Learned estimates of DFT results for real and hypothetical materials (not first-principles results)

We ran ML-hybrid DFT (HSE06) on CrHf₃S₈ [R3̄m, no. 166] and found that its predicted E_gap is 0.0 eV.
When Y₅Rh₂Au₂ [Cmce, no. 64] is calculated with ML-r2SCAN+rVV10, the predicted E_gap is 0.0 eV.
When Ir2SiS3 [P-1] is calculated with ML-hybrid DFT (HSE06), the predicted E_gap is 1.2 eV.
When amorphous As52Sr27La21 oxide is calculated with ML-DFT (r2SCAN) (remark: a learned potential made the glass), the formation energy is -2.7 eV/atom.
When the point defect Si_Sb in KSb [P2₁/c, no. 14] is calculated with ML-DD-RSH-CAM (remark: further charges may be stable), the (0/−1) CTL above the VBM is 1.1 eV.
When the interface between Cd₃Nb and SiO₂ is calculated with ML-DFT (r2SCAN) (remark: a learned potential made the glass; this method failed a lab check), the metal gate effective work function is 3.8 eV.
We ran ML-r2SCAN with HSE06's shift on glassy As₂₄Se₄₇Te₂₉ (remark: a learned potential made the glass; this method failed a lab check) and found that its predicted Tauc band gap is 1.0 eV.
We ran ML-DFT (r2SCAN) on a-Ta₆₀Ni₂₄Ge₁₆ (remark: a learned potential made the glass) and found that its mass per unit volume is 14.1 g/cm³.